Predictions of a model fitted to DFT for real and hypothetical materials (not calculations):

Crystal, Method, E_c(film) - E_c(substrate) [eV]
"cubic PbS(100) on an orthorhombic SrBi2Ta2O9(110) substrate, coincidence cell 3", ML-r²SCAN+rVV10 with HSE06 band edges, -0.48